Estimates for ideal, clean interfaces

[ML-estimated r2SCAN+rVV10] α-BaCu2S2(001) covered by tetragonal Nb5Te4(110) (remark: this method failed a lab check: work of separation): ideal work of separation (W_sep) = 1 J/m2
[ML-estimated r2SCAN+rVV10] tetragonal CuInSe2(110) covered by hcp Os(0001) (remark: this method failed a lab check: work of separation): ideal work of separation (W_sep) = 2 J/m2
[ML-estimated r2SCAN+rVV10] SiO2(001) [I-42d] covered by CsCl-type YbPd(110) (remark: this method failed a lab check: work of separation): ideal work of separation (W_sep) = 2.5 J/m2
[ML-estimated r2SCAN+rVV10] tetragonal ZrO2(101) covered by hexagonal ScAl3C3(10-10): ideal work of separation (W_sep) = 1.1 J/m2
[ML-estimated r2SCAN+rVV10] anti-Ruddlesden-Popper Ca4P2O(110) covered by cubic LaSb(100) (remark: this method failed a lab check: work of separation): ideal work of separation (W_sep) = 0.5 J/m2
[ML-estimated r2SCAN+rVV10] wurtz-stannite Cu2MgSiS4(010) covered by orthorhombic TiSi(001) (remark: this method failed a lab check: work of separation): ideal work of separation (W_sep) = 1.1 J/m2
[ML-estimated r2SCAN+rVV10] monoclinic AlNbO4(110) covered by orthorhombic Ti6Ge5(010) (remark: this method failed a lab check: work of separation): ideal work of separation (W_sep) = 1.5 J/m2
[ML-estimated r2SCAN+rVV10] cubic LaSn3(100) covered by fcc Cu(111): ideal work of separation (W_sep) = 2.2 J/m2
[ML-estimated r2SCAN+rVV10] Si-terminated CoSi(111) (FeSi structure)/Y(0001) interface (remark: this method has passed no lab check, and failed one on pairs that react): separation work = 3.8 J/m2
[ML-estimated r2SCAN+rVV10] P63/mmc PtSn(10-11) on P63/m LaBr3(10-10) (remark: this method failed a lab check: work of separation): ideal work of separation (W_sep) = 0.5 J/m2
[ML-estimated r2SCAN+rVV10] cubic CaS(100) covered by 4H-CdBr2(0001) [4H polytype]: ideal work of separation (W_sep) = 0.3 J/m2
[ML-estimated r2SCAN+rVV10] rutile RuO2(100) covered by face-centered cubic Ag(111): ideal work of separation (W_sep) = 1.3 J/m2
[ML-estimated r2SCAN+rVV10] I41md TaAs(001) on P6/mmm YCu5(10-10): ideal work of separation (W_sep) = 2.1 J/m2
[ML-estimated r2SCAN+rVV10] orthorhombic YGe(111) covered by monoclinic Ir4Si5(001): ideal work of separation (W_sep) = 2.4 J/m2
[ML-estimated r2SCAN+rVV10] Re(0001) on Ni2Si(100) (Co2Si structure) (remark: this method has passed no lab check, and failed one on pairs that react): separation work = 4.4 J/m2
[ML-estimated r2SCAN+rVV10] hexagonal LiPd(10-10) covered by orthorhombic CaAg(111): ideal work of separation (W_sep) = 2.4 J/m2
[ML-estimated r2SCAN+rVV10] tetragonal ZnSnAs2(100) covered by antiperovskite Ti3InN(100) (remark: this method failed a lab check: work of separation): ideal work of separation (W_sep) = 2.7 J/m2
[ML-estimated r2SCAN+rVV10] cubic NbC(100) covered by CsCl-type NdZn(111): ideal work of separation (W_sep) = 2.1 J/m2
[ML-estimated r2SCAN+rVV10] rhombohedral La4Ti3O12(0001) covered by L12 ThRh3(111) (remark: this method failed a lab check: work of separation): ideal work of separation (W_sep) = 2 J/m2
[ML-estimated r2SCAN+rVV10] F-43m BeTe(110) on R-3m RbLuS2(0001): ideal work of separation (W_sep) = 0.2 J/m2
[ML-estimated r2SCAN+rVV10] tetragonal TiAl(101) covered by tetragonal Ta2Si(112): ideal work of separation (W_sep) = 4.1 J/m2
[ML-estimated r2SCAN+rVV10] I4/mmm Hf3Te2(001) on Fm-3m Co(111): ideal work of separation (W_sep) = 1 J/m2
[ML-estimated r2SCAN+rVV10] B2 VTc(110) covered by tetragonal BaNb4O6(001): ideal work of separation (W_sep) = 2 J/m2
[ML-estimated r2SCAN+rVV10] Mo5Si3(101) (W5Si3 structure)/Al(111) interface (remark: this method has passed no lab check, and failed one on pairs that react): separation work = 3.3 J/m2